{"formula": "junction between In0.9375Ga0.0625As and In0.5Al0.5As, coherently strained to (110)-oriented GaAs", "xc": "ML-HSE06 + SOC", "remark": "this method failed a lab check", "hole barrier from the first layer into the second [eV]": 0.44}
{"formula": "junction between Al0.6875Ga0.3125Sb and AlAs0.25Sb0.75, coherently strained to (001)-oriented InP", "xc": "ML-HSE06 + SOC", "remark": "this method failed a lab check", "hole barrier from the first layer into the second [eV]": 0.37}
{"formula": "junction between Si0.0625Ge0.9375 and Si, coherently strained to (110)-oriented GaAs", "xc": "ML-HSE06 + SOC", "remark": "this method failed a lab check", "hole barrier from the first layer into the second [eV]": 0.57}
{"formula": "junction between GaAs0.625Sb0.375 and In0.125Al0.875As, coherently strained to (001)-oriented GaAs", "xc": "ML-HSE06 + SOC", "remark": "this method failed a lab check", "hole barrier from the first layer into the second [eV]": 1.01}
{"formula": "junction between GaAs0.5Sb0.5 and In0.375Al0.25Ga0.375As, coherently strained to (001)-oriented GaSb", "xc": "ML-HSE06 + SOC", "remark": "this method failed a lab check", "hole barrier from the first layer into the second [eV]": 0.37}
{"formula": "Ge0.875Sn0.125/Si0.78125Ge0.21875 on Si(001)", "xc": "ML-HSE06 + SOC", "remark": "this method failed a lab check", "hole barrier from the first layer into the second [eV]": 1.09}
{"formula": "junction between InAs0.8125P0.1875 and InAs0.6875P0.3125, coherently strained to (001)-oriented InP", "xc": "ML-HSE06 + SOC", "remark": "this method failed a lab check", "hole barrier from the first layer into the second [eV]": 0.07}
{"formula": "ZnS0.6875Te0.3125/In0.5625Ga0.4375As0.375P0.625 on GaAs0.4375P0.5625(001)", "xc": "ML-HSE06 + SOC", "remark": "this method failed a lab check", "hole barrier from the first layer into the second [eV]": -0.36}
{"formula": "MgS/In0.1875Al0.0625Ga0.75As on In0.5Al0.5As(001)", "xc": "ML-HSE06 + SOC", "remark": "this method failed a lab check", "hole barrier from the first layer into the second [eV]": -2.25}
{"formula": "Zn0.8125Mg0.1875Se/In0.3125Al0.6875As0.4375P0.5625 on GaAs(001)", "xc": "ML-HSE06 + SOC", "remark": "this method failed a lab check", "hole barrier from the first layer into the second [eV]": -0.53}
{"formula": "junction between GaAs0.4375Sb0.5625 and InP, coherently strained to (110)-oriented InP", "xc": "ML-HSE06 + SOC", "remark": "this method failed a lab check", "hole barrier from the first layer into the second [eV]": 0.89}
{"formula": "AlAs0.125P0.875/GaAs0.0625Sb0.9375 on GaAs(001)", "xc": "ML-HSE06 + SOC", "remark": "this method failed a lab check", "hole barrier from the first layer into the second [eV]": -1.89}
{"formula": "junction between In0.0625Al0.9375P and In0.1875Al0.1875Ga0.625As, coherently strained to (001)-oriented GaAs", "xc": "ML-HSE06 + SOC", "remark": "this method failed a lab check", "hole barrier from the first layer into the second [eV]": -0.85}
{"formula": "Ge/In0.25Al0.75P on ZnSe(001)", "xc": "ML-HSE06 + SOC", "remark": "this method failed a lab check", "hole barrier from the first layer into the second [eV]": 1.46}
{"formula": "junction between Zn0.3125Cd0.25Mg0.4375Se and GaAs0.375Sb0.625, coherently strained to (001)-oriented InP", "xc": "ML-HSE06 + SOC", "remark": "this method failed a lab check", "hole barrier from the first layer into the second [eV]": -1.78}
{"formula": "junction between ZnS0.625Te0.375 and GaSb, coherently strained to (001)-oriented GaAs", "xc": "ML-HSE06 + SOC", "remark": "this method failed a lab check", "hole barrier from the first layer into the second [eV]": -1.54}